Estimated by a model fitted to DFT

When cubic CoSi2(110) on top of TiSi2(021) [Cmcm] is calculated with ML-estimated r2SCAN+rVV10, the work of separation is 3.03 J/m².
We ran ML-estimated r2SCAN+rVV10 on the RuAl(110)/LaScO3(100) interface (remark: this method failed a lab check: a work of adhesion's change between two substrates) and found that its work of separation is 1.6 J/m².